Estimates, from a fitted model

Columns: ML-estimated hardness [HV]; ML-estimated energy of formation [eV/atom]; ML-estimated bulk modulus [GPa]
Ti0.916B1.95Sn0.05 (#191) | 2591 -1.05 242
Lu2Ir6V | 726 -0.63 241
N3Na4Ta | 332 -0.63 52
Cd2In2S5 | 192 -0.72 56
Gd5O3 | 498 -2.40 92
Al5F4Se | 465 -2.10 61
Nd3Ga5S12 | 408 -1.49 64
La2Ir3 | 530 -0.63 130
MnCoNiPt | 250 -0.26 178
Rb2.18Na0.82Sb2Au3 | 133 -0.40 23.4
CB2S4 | 275 -0.25 13.8
SCl6 | 59 -0.29 7.7
Sn8Cu5 | 311 -0.06 73
BaYCuS3 | 291 -1.96 58
LiNdSe2 | 205 -1.89 42.5
Te5Se4 | 91 -0.02 18.3